{"formula": "V₂NiP₃", "sg": "C2/m, #12", "case": "Ni–V antisite pair, charge: 0", "xc": "ML-r2SCAN", "energy to exchange two nearby atoms [eV]": 1.30}
{"formula": "ordered Sc₃GeTe₀.₅S₁.₅", "sg": "C2/m, #12", "case": "Sc–Te antisite pair, charge: 0", "xc": "ML-r2SCAN", "energy to exchange two nearby atoms [eV]": 5.28}
{"formula": "AlFe₇Si₉", "sg": "P2₁3, #198", "case": "Fe–Al antisite pair, charge: 0", "xc": "ML-r2SCAN", "energy to exchange two nearby atoms [eV]": 2.60}
{"formula": "Ti4Fe3Pt", "sg": "P4/mmm", "case": "Fe and Pt on each other's sites, charge: 0", "xc": "ML-r2SCAN", "energy to exchange two nearby atoms [eV]": -0.12}
{"formula": "Cu₄MoO₅", "sg": "P4/nmm, #129", "case": "O–Mo antisite pair, charge: 0", "xc": "ML-r2SCAN", "energy to exchange two nearby atoms [eV]": 6.15}
{"formula": "Sr₃SiO", "sg": "Pnma, #62", "case": "Sr–Si antisite pair, charge: 0", "xc": "ML-r2SCAN", "energy to exchange two nearby atoms [eV]": 7.26}
{"formula": "Gd₁₁Bi₅O₂₄", "sg": "C2, #5", "case": "Gd–Bi antisite pair, charge: 0", "xc": "ML-r2SCAN", "energy to exchange two nearby atoms [eV]": -0.13}
{"formula": "cadmium orthostannate (Cd₂SnO₄)", "sg": "R3̄, #148", "case": "Sn–Cd antisite pair, charge: 0", "xc": "ML-r2SCAN", "energy to exchange two nearby atoms [eV]": 1.23}
{"formula": "vanadium digermanide (VGe₂)", "sg": "I4/mmm, #139", "case": "Ge–V antisite pair, charge: 0", "xc": "ML-r2SCAN", "energy to exchange two nearby atoms [eV]": 3.36}
{"formula": "Ba₂Bi₂O₂Te₃", "sg": "C2/m, #12", "case": "Bi–Ba antisite pair, charge: 0", "xc": "ML-r2SCAN+rVV10", "energy to exchange two nearby atoms [eV]": 0.79}
{"formula": "CsZr2V3O12", "sg": "P213", "case": "Zr and V on each other's sites, charge: 0", "xc": "ML-r2SCAN", "energy to exchange two nearby atoms [eV]": 2.53}
{"formula": "Sc₇Al₂NiSe₆", "sg": "Imm2, #44", "case": "Al–Se antisite pair, charge: 0", "xc": "ML-r2SCAN", "energy to exchange two nearby atoms [eV]": 2.24}
{"formula": "K2Zn3SiAs4", "sg": "C222", "case": "K and Zn on each other's sites, charge: 0", "xc": "ML-r2SCAN", "energy to exchange two nearby atoms [eV]": 2.60}
{"formula": "Hf₂CrGe₂", "sg": "P4/mbm, #127", "case": "Ge–Cr antisite pair, charge: 0", "xc": "ML-r2SCAN", "energy to exchange two nearby atoms [eV]": 2.22}
{"formula": "Zr₅As₃C", "sg": "P6₃/mcm, #193", "case": "As–Zr antisite pair, charge: 0", "xc": "ML-r2SCAN", "energy to exchange two nearby atoms [eV]": 5.25}
{"formula": "Cd2GeC4", "sg": "Pnma", "case": "Cd and Ge on each other's sites, charge: 0", "xc": "ML-r2SCAN", "energy to exchange two nearby atoms [eV]": 2.17}
{"formula": "cubic Laves phase TaBe₂", "case": "Be–Ta antisite pair, charge: 0", "xc": "ML-r2SCAN", "energy to exchange two nearby atoms [eV]": 2.60}
{"formula": "YGaSn₂", "sg": "P4/nmm, #129", "case": "Sn–Ga antisite pair, charge: 0", "xc": "ML-r2SCAN", "energy to exchange two nearby atoms [eV]": 0.48}
{"formula": "magnesium metasilicate (MgSiO₃)", "sg": "P2₁/c, #14", "case": "Mg–Si antisite pair, charge: 0", "xc": "ML-r2SCAN", "energy to exchange two nearby atoms [eV]": 3.13}
{"formula": "Ca₃Ni₂B₂N₃", "sg": "P3̄m1, #164", "case": "B–Ni antisite pair, charge: 0", "xc": "ML-r2SCAN", "energy to exchange two nearby atoms [eV]": 2.93}
{"formula": "Nb₂VTe₄", "sg": "C2/m, #12", "case": "Te–Nb antisite pair, charge: 0", "xc": "ML-r2SCAN+rVV10", "energy to exchange two nearby atoms [eV]": 4.97}
{"formula": "Pd3In", "sg": "P-6m2", "case": "In and Pd on each other's sites, charge: 0", "xc": "ML-r2SCAN", "energy to exchange two nearby atoms [eV]": 0.92}
{"formula": "yttrium sesquisulfide (Y₂S₃)", "sg": "R3̄m, #166", "case": "Y–S antisite pair, charge: 0", "xc": "ML-r2SCAN+rVV10", "energy to exchange two nearby atoms [eV]": 8.67}
{"formula": "BiIrO₄", "sg": "C2/c, #15", "case": "O–Ir antisite pair, charge: 0", "xc": "ML-r2SCAN+U", "energy to exchange two nearby atoms [eV]": 5.19}